The following values are all machine-learning estimates of the named functional's results, rather than calculations or measurements. Some random noise has been added.

With exchange and correlation described by estimated HSE06, the defect-defect binding energy for Sb substituting for Ge and Pt on the Ge sublattice side by side in SiGe, ordered as zinc blende (the real alloy is random) (remark: all defects neutral) is 1.03 eV.
The estimated HSE06 binding energy (cost of moving the two defects far apart, all species neutral) for Sn at a site normally held by Si in the first coordination shell of the Cd_Si substitutional defect in Si (Fd-3m) is 0.4 eV.
Based on estimated HSE06, the neutral-pair binding energy for the first-neighbour pair formed by substitutional Mn and Zr on a host lattice site in silicon is estimated at 2.0 eV.
Evaluating the pair binding strength (energy by which the neutral pair lies below its separate neutral constituents) for the nearest-neighbour pair of Br at a site normally held by Ge and the Cr_Si substitutional defect in SiGe with estimated HSE06 gives 2.2 eV.
Estimated HSE06 | substitutional Ba on the Si site and Sb substituting for Si in adjacent positions in the silicon lattice | binding energy (cost of moving the two defects far apart, all species neutral) | 1.6 eV
Estimated HSE06 | the Te2SiV complex in germanium | total binding energy (energy released on assembling the neutral cluster from isolated neutral defects) | about 4.81 eV
Based on estimated HSE06, the neutral-pair binding energy (positive when the pair is more stable than its separate neutral parts) for Nb occupying one Si site directly beside Ca occupying one Si site in silicon is estimated at 3.4 eV.
[estimated HSE06] The neutral-pair binding energy (positive when the pair is more stable than its separate neutral parts) for one O atom in place of a host Si atom with one Au atom in place of a host Si atom as its nearest neighbour in SiGe, ordered as zinc blende (the real alloy is random) is about 1.2 eV.
